These calculated values have been blurred a little, so none is exact

[approximate r²SCAN] monoclinic hafnium oxide [P21/c], migration of the S_O–Vac_O pair, doubly positive: migration barrier (within the (1 0 0) plane) = 2.54 eV
[approximate HSE] magnesium oxide, migration of the F_O–Vac_O pair, singly positive (remark: At the highest saddle the closed shell isn't the lowest electronic state): migration barrier (in all three dimensions) = 4.78 eV